Estimated by a model fitted to DFT

Q: What does ML-predicted HSE06 give for the F_O-Sr_La complex in hexagonal La2O3?
A: The complex binding energy with E_F at the conduction band's bottom is 0.09 eV.

Task: estimate the ML-estimated HSE06 result for substitutional Cl on the N site directly beside a single H interstitial in BN (F-43m).
Answer: energy lowering upon pairing, Cl_N(+2) + H_i(-1) → Cl_N–H_i(+1) 2.98 eV